Estimates from a network trained on simulations for known or invented materials.

We ran ML-r2SCAN+rVV10 with HSE06 band edges on I4/mcm Nb5Ge3(110) on Fm-3m NaBr(100) (remark: this method failed a lab check) and found that its hole barrier is 4.42 eV.
We ran ML-r2SCAN+rVV10 with HSE06 band edges on Li2Te(111) [Fm-3m] covered by Ru(10-10) [P6_3/mmc], fit 2 (remark: this method failed a lab check) and found that its hole barrier is 2.03 eV.
When R-3m PtCoO2(11-20) on Fm-3m NiO(100) is calculated with ML-r2SCAN+rVV10 with HSE06 band edges (remark: this method failed a lab check), the hole barrier is 1.89 eV.
When Fm-3m Pt(111) on P-4m2 InGaP2(100) [zincblende (110)] is calculated with ML-r2SCAN+rVV10 with HSE06 band edges (remark: this method failed a lab check), the hole barrier is 1.02 eV.
We ran ML-r2SCAN+rVV10 with HSE06 band edges on Pm-3m HfRu(110) on R-3c LaAlO3(0001) (remark: this method failed a lab check) and found that its hole barrier is 4.24 eV.
When CaCl2(010) [Pnnm] covered by NiSb(10-10) [P6_3/mmc] is calculated with ML-r2SCAN+rVV10 with HSE06 band edges (remark: this method failed a lab check), the hole barrier is 3.32 eV.
When Fm-3m ZrC(100) on I41/a SrMoO4(001), fit 2 is calculated with ML-r2SCAN+rVV10 with HSE06 band edges (remark: this method failed a lab check), the hole barrier is 4.30 eV.
When Cmcm BaPd(010) on P-3m1 MgBr2(0001) is calculated with ML-r2SCAN+rVV10 with HSE06 band edges (remark: this method failed a lab check), the hole barrier is 5.54 eV.
We ran ML-r2SCAN+rVV10 with HSE06 band edges on Fm-3m PtIn2(111) on Fm-3m CaO(100) (remark: this method failed a lab check) and found that its hole barrier is 2.91 eV.
We ran ML-r2SCAN+rVV10 with HSE06 band edges on Ag2BaSnS4(100) [I222] covered by TaP(001) [I4_1md] (remark: this method failed a lab check) and found that its hole barrier is 0.22 eV.
We ran ML-r2SCAN+rVV10 with HSE06 band edges on CaMg2As2(0001) [P-3m1] covered by Zr2Ni(110) [I4/mcm] (remark: this method failed a lab check) and found that its hole barrier is 1.22 eV.
When AgAlS2(01-12) [R-3m] covered by Pd(110) [Fm-3m] is calculated with ML-r2SCAN+rVV10 with HSE06 band edges (remark: this method failed a lab check), the hole barrier is 1.50 eV.
We ran ML-r2SCAN+rVV10 with HSE06 band edges on ZnSe(110) [F-43m] covered by TaN(11-20) [P-6m2] (remark: this method failed a lab check) and found that its hole barrier is 1.71 eV.
When BeTe(110) [F-43m] covered by Co2FeAl(110) [Fm-3m] is calculated with ML-r2SCAN+rVV10 with HSE06 band edges (remark: this method failed a lab check), the hole barrier is 1.25 eV.
We ran ML-r2SCAN+rVV10 with HSE06 band edges on Pmn21 WTe2(001) on P42/mnm MgTa2O6(100) (remark: this method failed a lab check) and found that its hole barrier is 3.94 eV.
We ran ML-r2SCAN+rVV10 with HSE06 band edges on P63/mmc Mo2GaC(0001) on P212121 Ag2GeO3(001) (remark: this method failed a lab check) and found that its hole barrier is 1.22 eV.
We ran ML-r2SCAN+rVV10 with HSE06 band edges on Si(111) [Fd-3m] covered by ZrTe2(0001) [P-3m1] (remark: this method failed a lab check) and found that its hole barrier is 0.60 eV.
When TlCl(110) [Pm-3m] covered by Cu(111) [Fm-3m], fit 3 is calculated with ML-r2SCAN+rVV10 with HSE06 band edges (remark: this method failed a lab check), the hole barrier is 2.02 eV.
We ran ML-r2SCAN+rVV10 with HSE06 band edges on P63/mmc Hf3Al3C5(0001) on P-31m Li2ZrF6(10-10) (remark: this method failed a lab check) and found that its hole barrier is 7.86 eV.
We ran ML-r2SCAN+rVV10 with HSE06 band edges on SrCaSi(100) [Pnma] covered by YAg(111) [Pm-3m] (remark: this method failed a lab check) and found that its hole barrier is 0.64 eV.
When ZnCr2O4(111) [Fd-3m] covered by Tm(0001) [P6_3/mmc] is calculated with ML-r2SCAN+rVV10 with HSE06 band edges (remark: this method failed a lab check; 4f levels left out), the hole barrier is 2.68 eV.
When SrF2(111) [Fm-3m] covered by Sb(0001) [R-3m] is calculated with ML-r2SCAN+rVV10 with HSE06 band edges (remark: this method failed a lab check), the hole barrier is 5.28 eV.
We ran ML-r2SCAN+rVV10 with HSE06 band edges on Y2SiO5(10-1) [C2/c] covered by RuB2(110) [Pmmn] (remark: this method failed a lab check) and found that its hole barrier is 4.09 eV.
When ZnAs(100) [Pbca] covered by Mg(0001) [P6_3/mmc] is calculated with ML-r2SCAN+rVV10 with HSE06 band edges (remark: this method failed a lab check), the hole barrier is 0.44 eV.
We ran ML-r2SCAN+rVV10 with HSE06 band edges on Pbam Ti9Se2(010) on P63/mmc GaS(0001) (remark: this method failed a lab check) and found that its hole barrier is 1.54 eV.
When RuAs2(010) [Pnnm] covered by Ni5Ge3(100) [C2] is calculated with ML-r2SCAN+rVV10 with HSE06 band edges (remark: this method failed a lab check), the hole barrier is 0.96 eV.
We ran ML-r2SCAN+rVV10 with HSE06 band edges on Ge(100) [Fd-3m] covered by Ti5Si4(001) [P4_12_12] (remark: this method failed a lab check) and found that its hole barrier is 0.05 eV.
When LaAlO3(10-14) [R-3c] covered by BaPd(010) [Cmcm] is calculated with ML-r2SCAN+rVV10 with HSE06 band edges (remark: this method failed a lab check), the hole barrier is 4.55 eV.
When Pm-3m TiRu(100) on I41/a BaWO4(001) is calculated with ML-r2SCAN+rVV10 with HSE06 band edges (remark: this method failed a lab check), the hole barrier is 5.02 eV.
When GaN(11-20) [P6_3mc] covered by TaSi2(0001) [P6_422], fit 2 is calculated with ML-r2SCAN+rVV10 with HSE06 band edges (remark: this method failed a lab check), the hole barrier is 2.31 eV.
When PbF2(110) [Fm-3m] covered by Al(111) [Fm-3m] is calculated with ML-r2SCAN+rVV10 with HSE06 band edges (remark: this method failed a lab check), the hole barrier is 4.01 eV.
When TbN(100) [Fm-3m] covered by Pd(100) [Fm-3m] is calculated with ML-r2SCAN+rVV10 with HSE06 band edges (remark: this method failed a lab check; 4f levels left out), the hole barrier is 0.62 eV.